| Formula | Method | Areal energy density of the interface [J/m²] |
|---|---|---|
| cobalt monosilicide on top of AlGaN2(0001) | ML-r2SCAN | 2.00 |
| ruthenium dioxide on top of 4H-SiC(000-1) | ML-r2SCAN | -3.48 |
| nickel on top of boron phosphide (001) | ML-r2SCAN | 1.09 |
| PtSi on Ga2AsSb(110) | ML-r2SCAN | 0.48 |
| Au3In on InGaP2(110) | ML-r2SCAN | 0.39 |
| ZrRuSi on top of cadmium sulfide (10-10) | ML-r2SCAN | 0.10 |
| Rh2Si on top of In2AsP(001) | ML-r2SCAN | 0.89 |
| calcium on top of AlGaN2(0001) | ML-r2SCAN | 0.04 |
| nickel on top of silicon(111) | ML-r2SCAN | -1.73 |
| MoN on β-Ga2O3(001) | ML-r2SCAN | -2.15 |
| zirconium diboride on top of In2AsP(110) | ML-r2SCAN | 1.54 |
| Ti4P3 on InP(001) | ML-r2SCAN | 0.62 |
| platinum digermanide on top of β-Ga2O3(001) | ML-r2SCAN | 1.33 |
| beryllium on top of F-terminated diamond(110) | ML-r2SCAN | -3.35 |
| lithium on top of Ga2AsSb(001) | ML-r2SCAN | -2.62 |
| niobium-germanium on top of In2AsP(001) | ML-r2SCAN | 0.08 |